These notes report only estimates from a machine-learned model of what the named methods would give, not calculations or measurements. Some random noise has been added.

Surrogate r2SCAN meta-GGA puts the interface segregation energy (referenced to the dopant inside the semiconductor, negative if the best interface site attracts it) for the AuAl2/Si(001) interface with the sodium interstitial (remark: an idealized interface) at -0.8 eV.
Evaluating the work of adhesion (energy per area to part the interface into relaxed surfaces, leaving the impurity where the energy is lower) for an interface holding 12.3 atoms of nitrogen per square nanometre between Ga(010) and Sr-terminated SrVO3(001) (remark: this method has passed no lab check, and failed one on pairs that react) with surrogate r2SCAN+rVV10 gives 0.4 J m-2.
Applied to a Pd–As defect pair (Pdᵢ–As_O) in quartz (SiO₂) (P3₂21), surrogate HSE06 hybrid DFT gives the E_b (> 0 is attractive) for neutral pair from neutral constituents as about 4.35 eV.
This section concerns the Zr5Si3/Si(111) interface with the Ga_Si substitutional defect (remark: an idealized interface), whose dopant segregation energy (positive if the dopant prefers the semiconductor interior to every interface site) in surrogate r2SCAN meta-GGA is -0.51 eV.
As for the Mg_{Zn}–Sᵢ center in wurtzite ZnO, the pairing energy (neutral defects, positive means attraction) with surrogate HSE06 hybrid DFT comes out at 0.6 eV.
Here the relaxed interfacial work of separation for a film of TiN(001) on Mo2C(111) with a sheet density of 4.8e14 boron atoms per cm² at the interface (remark: this method has passed no lab check, and failed one on pairs that react) is given by surrogate r2SCAN+rVV10 as about 2.55 J m-2.
Within surrogate r2SCAN meta-GGA, the segregation energy (final minus initial energy as the dopant leaves the semiconductor interior for the best interface site) for gallium on the Si sublattice at the interface between Y5Ge3 and Si(001) (remark: an idealized interface) comes to about -1.4 eV.
The pair binding energy (energy cost of separating the pair) for neutral pair from neutral constituents that surrogate HSE06 hybrid DFT assigns to a copper–lithium defect pair (Cu_i–Li_i) in zinc-blende AlAs is 0.8 eV.
In the case of the rhenium–iron complex (Re<sub>Si</sub>–Fe<sub>i</sub>) in zinc blende SiGe (alloy in an ordered configuration), the pairing energy for neutral pair from neutral constituents (positive if bound) from surrogate HSE06 hybrid DFT is about 1.9 eV.
The surrogate HSE06 hybrid DFT E<sub>bind</sub> (positive means attraction) for neutral pair from neutral constituents for a pair made of a cadmium substitutional on silicon and interstitial hydrogen in zinc-blende Si<sub>0.5</sub>Ge<sub>0.5</sub> (atomically ordered alloy) is about 1.9 eV.
